Estimates from a network trained on simulations (not simulated directly):

We ran ML-DFT-r2SCAN on a (141)-oriented surface of ordered Cd0.5Zn0.5Sb0.5As0.5 (Pca2_1) (from the bulk band edges) and found that its ionization potential is 4.63 eV.
We ran ML-r²SCAN+U on the (001) surface of Mg30CoVO32 (P4/mmm) (from the bulk band edges) and found that its ionization potential is 2.89 eV.
When a (101)-oriented surface of magnesium praseodymium zinc oxide MgPr2ZnO5 (I4/mcm) (from the bulk band edges) is calculated with ML-DFT-r2SCAN (remark: 4f levels left out), the ionization potential is 5.48 eV.
We ran ML-DFT-HSE06 on a (10-1)-oriented surface of ordered AgAs3Se2.5S2.5 (P2/c) (from the bulk band edges) and found that its ionization potential is 5.55 eV.
When a (10-11)-oriented surface of aluminum bismuth telluride AlBiTe3 (P-31m) (from the bulk band edges) is calculated with ML-r²SCAN+rVV10, the ionization potential is 5.32 eV.
When a (110)-oriented surface of Cu2GeSeS2 (Imm2) (from the bulk band edges) is calculated with ML-DFT-HSE06, the ionization potential is 5.65 eV.
When a (1-10)-oriented surface of CsC4O3N2H4I (P-1) (from the bulk band edges) is calculated with ML-DFT-r2SCAN, the ionization potential is 5.90 eV.
We ran ML-r²SCAN+rVV10 on a (110)-oriented surface of rubidium magnesium selenide Rb2MgSe2 (Ibam) (from the bulk band edges) and found that its ionization potential is 3.25 eV.
When a (11-23)-oriented surface of RbSr2AtO6 (R-3) (from the bulk band edges) is calculated with ML-DFT-r2SCAN, the ionization potential is 5.54 eV.
When a (10-10)-oriented surface of wurtzite BSb (from the bulk band edges) is calculated with ML-DFT-r2SCAN, the ionization potential is 4.26 eV.
When a (10-11)-oriented surface of magnesium scandium selenide MgSc2Se4 (R3m) (from the bulk band edges) is calculated with ML-DFT-HSE06, the ionization potential is 5.81 eV.
When a (112)-oriented surface of barium yttrium cobalt oxide BaY2CoO5 (Immm) (from the bulk band edges) is calculated with ML-DFT-HSE06, the ionization potential is 5.05 eV.